About these data: all values are estimated by a machine-learned model of the named method and are neither calculated nor measured. Some random noise has been added.

Note that the ML-estimated HSE pairing energy (neutral pair from neutral constituents, energy released on pairing) for the (Cl(O)–B(Sn)) defect complex in rutile SnO2 (P42/mnm, tetragonal) is about 4.5 eV.
The table lists the ML-estimated r²SCAN+rVV10 relaxed separation work for an overlayer of ruthenium aluminide (110) on Sr-terminated orthorhombic perovskite-type strontium hafnate (101) with F at a dose of 9.0e14 cm^-2 at the buried interface (remark: this method failed a lab check: a work of adhesion's change between two substrates) as 1.54 J m-2.
The ML-estimated r²SCAN value of the segregation energy (negative when the best interface site is more stable than a site inside the semiconductor) for one Mg atom in place of a host Ge atom at an interface site in the ZrVSi (relaxed from COD 9008332)/germanium(110) stack (remark: an idealized interface) is about -1.93 eV.
For a system consisting of a vacancy left by a missing Mo atom and one Li atom in place of a host Mo atom side by side in single-layer molybdenum diselenide, the ML-estimated HSE binding energy (energy released when two neutral defects form a neutral pair) is about 0.56 eV.
The ML-estimated r²SCAN energy of segregation (dopant at the optimal interface site minus dopant in the semiconductor) for a single Cl interstitial at the junction of zirconium monogermanide and germanium(110) (remark: an idealized interface) is -2.7 eV.
Evaluating the binding energy E_b for neutral defects (positive = bound) for a defect pair of a substitutional C dopant and interstitial Ru in Si with ML-estimated HSE gives 0.82 eV.
Method: ML-estimated HSE; property: E_bind for neutral pair from neutral constituents (energy cost of separating the pair); structure: Sr on Si's site next to interstitial N in diamond cubic Si (Fd-3m); value: 2.1 eV.
The ML-estimated r²SCAN prediction for the segregation energy (negative when the best interface site is more stable than a site inside the semiconductor) of an interstitial Fe atom at the interface between Sr5Ge3 and SiGe(001) (remark: an idealized interface) is -1.3 eV.
Question: For the Hᵢ-C_O complex in rock-salt magnesium oxide, what is the binding energy (positive if they attract) (between neutral defects) in ML-estimated HSE? Answer: 6.09 eV.
The ML-estimated HSE data give the binding energy of the complex (neutral pair from neutral constituents, positive if bound) for vanadium at an interstitial site neighboring Cl at a substitutional site in α-Ge as about 2.54 eV.
Result for K2NiF4-type strontium orthotitanate (001) coated with rhodium(111), with a sheet density of 9.3e14 B atoms per cm² at the boundary (remark: not checked against measurements), ML-estimated r²SCAN level, work of adhesion (energy per area to part the interface into relaxed surfaces, leaving the impurity where the energy is lower): 2.8 J m-2.
The ML-estimated HSE complex binding energy (neutral defects, positive = bound) for substitutional nickel on the germanium site adjacent to substitutional vanadium on the germanium site in zinc-blende Si₀.₅Ge₀.₅ (F4̄3m, No. 216, compositionally ordered alloy) is about 0.91 eV.
